Task: estimate the ML-r²SCAN result for NiAg₄Au (C2/m, #12).
Answer: elastic constant C66 46.6 GPa

Q: What does ML-r²SCAN give for Mg₅Ag₃ (P4/mmm, #123)?
A: The elastic constant C66 is 51.9 GPa.

Q: What does ML-r²SCAN give for ZnPd (P4/mmm)?
A: The elastic constant C66 is 52.9 GPa.

Q: What does ML-r²SCAN give for Rh₂CuGa (P1, #1)?
A: The elastic constant C66 is 89.2 GPa.

Q: What does ML-r2SCAN+rVV10 give for B₁₀H₇NMo (P1̄, #2)?
A: The elastic constant C66 is 23.6 GPa.

Task: estimate the ML-r2SCAN+rVV10 result for Te12H24Br2FeN24O6 (P-1).
Answer: elastic constant C66 14.0 GPa

Q: What does ML-r²SCAN give for SrMg₄Au (Pmma, #51)?
A: The elastic constant C66 is 36.8 GPa.

Task: estimate the ML-r²SCAN result for Ba₂Ge₂Sn₃ (C2/m, #12).
Answer: elastic constant C66 22.0 GPa

Task: estimate the ML-r²SCAN result for AuSbO₄ (P2₁/m, #11).
Answer: elastic constant C66 52.4 GPa

Q: What does ML-r²SCAN give for HfZrYCu (P4/nmm, #129)?
A: The elastic constant C66 is 33.9 GPa.

Q: What does ML-r²SCAN give for NbSc₆V (P4/mmm, #123)?
A: The elastic constant C66 is 37.3 GPa.

Q: What does ML-r²SCAN give for MoBa (Pmma)?
A: The elastic constant C66 is 13.5 GPa.